1. Mn on amorphous ZrO2 with 2 O/nm² between them: ML-DFT-r2SCAN (remark: a learned potential made the glass) ideal work of separation with unrelaxed surfaces 3.06 J/m²